Estimated by a model fitted to DFT

- 3C-SiC, vacancy-mediated Ca_Si (V_Si partner) carrying total charge 0: ML-predicted HSE06 diffusion barrier 5.75 eV
- monoclinic HfO2, single H interstitial directly beside the Fe_i defect: ML-estimated HSE06 energy lowering upon pairing, Fe_i(-1) + H_i(-1) → Fe_i–H_i(-2) 0.15 eV
- alpha-Al2O3 (R-3c), Ca_Al substitutional defect and In on the Al sublattice side by side: surrogate HSE06 (remark: shallow levels aren't counted) +2/+1 level, VBM-referenced 0.21 eV
- C-type Sc2O3, interstitial Sc atom next to C substituting for Sc: surrogate HSE06 association energy for C_Sc(-3) + Sc_i(-1) → C_Sc–Sc_i(-4) 5.01 eV
- alpha-quartz SiO2 (P3221), I_O-Sr_Si pair: ML-predicted HSE06 binding energy with the Fermi level at mid-gap 3.41 eV
- germanium, Sb atom at an interstitial site in the +1 charge state: estimated r2SCAN diffusion barrier 0.96 eV
- diamond cubic silicon (Fd-3m), defect pair of vanadium at an interstitial site and a substitutional indium atom: estimated HSE06 binding energy (positive if they attract) (In_Si(-1) + vanadium_i(+1) → In_Si–vanadium_i(0)) 0.7 eV
- ZrO2 (P42/nmc), mobile interstitial N with charge +1, tetragonal: surrogate r2SCAN hopping barrier for long-range diffusion 1.3 eV
- zinc-blende GaAs, S_As substitution paired with substitutional Zr on the Ga sublattice: ML-estimated HSE06 (remark: shallow levels aren't counted) transition level below conduction band (+2/0) 0.32 eV